Surrogate-model predictions

Calculations on the Li–vacancy complex (Liᵢ–v_Si) in β-trisilicon tetranitride (No. 176) with ML-estimated HSE06 (remark: shallow levels aren't counted) yield a transition level above valence band (-2/-3) of 2.39 eV.

With surrogate HSE06, we obtain for the W–C complex (W_Sn–C_Sn) in tetragonal tin(II) oxide (remark: shallow levels aren't counted) a transition level above valence band (+2/+1) of 0.55 eV.

Calculations on the La–Cd complex (La_Hf–Cd_Hf) in polar orthorhombic hafnium(IV) oxide (No. 29) with ML-HSE06 (remark: shallow levels aren't counted) yield a transition level above valence band (0/-1) of 0.9 eV.

Calculations on Ba on Ga's site next to Y on Ga's site in zinc-blende GaAs (F-43m) with ML-estimated HSE06 (remark: shallow levels aren't counted) yield a transition level above valence band (0/-1) of 0.37 eV.

With ML-HSE06, we obtain for the Ga–F complex (Gaᵢ–Fᵢ) in gallium mononitride (remark: shallow levels aren't counted) a transition level above valence band (+2/0) of 2.57 eV.

Calculations on F on O's site next to Mn on Zn's site in wurtzite ZnO (P63mc) with ML-estimated HSE06 (remark: shallow levels aren't counted) yield a transition level above valence band (+2/+1) of 0.29 eV.

Calculations on the Mn–Te complex (Mnᵢ–Te_C) in 4H-carborundum with ML-HSE06 (remark: shallow levels aren't counted) yield a transition level above valence band (+3/+2) of 1.07 eV.

With ML-HSE06, we obtain for the Ga–Cu complex (Ga_O–Cu_Al) in corundum (aluminum(III) oxide) (remark: shallow levels aren't counted) a transition level above valence band (-3/-4) of 6.92 eV.

Calculations on the Zn–Cu complex (Zn_Mg–Cu_Mg) in magnesium monoxide with surrogate HSE06 (remark: shallow levels aren't counted) yield a transition level above valence band (+1/0) of 1.2 eV.

With surrogate HSE06, we obtain for the Mo–Mo complex (Mo_Ga–Mo_Ga) in monoclinic gallium sesquioxide (remark: shallow levels aren't counted) a transition level above valence band (+4/+3) of 1.51 eV.

Calculations on the vacancy–Ba complex (v_Si–Ba_Hf) in hafnon (hafnium(IV) silicate) with surrogate HSE06 (remark: shallow levels aren't counted) yield a transition level above valence band (-3/-6) of 3.81 eV.

Calculations on a pair made of vanadium at an interstitial site and substitutional Cl on the O site in sinoite (disilicon dinitride oxide) with ML-estimated HSE06 (remark: shallow levels aren't counted) yield a transition level above valence band (+3/+2) of 1.56 eV.